crystal & space group & case & method & result \\
\hline
Sr2ZrRh3 & P4/mmm & (102) surface & ML-DFT-r2SCAN & mean in-plane tensile surface stress 1.37 N/m \\
trigonal CdS$_{2}$O$_{6}$F$_{2}$ (cadmium fluorosulfate) & No. 147 & - & ML-r2SCAN+rVV10 shifted to the HSE06 gap & real part of the refractive index at 589 nm with the electric field perpendicular to c 1.56 \\